Approximate values from a learned model for materials that may not exist

ScLa6Ge2S14 (P3) | ML-r²SCAN | N(E_F) 0.18 per eV per atom
Tb2Y6Ag2Pt11Au3 (Pmmn) | ML-r²SCAN | shear sound velocity 1.8 km s⁻¹
RuCdO4 (Cmmm) | ML-r2SCAN shifted to the HSE06 gap | birefringence Δn at long wavelengths 0.7
Zn2In7Cu3As6Se26 (P-31c) | ML-HSE | predicted spin-orbit-corrected direct band-gap energy 1.0 eV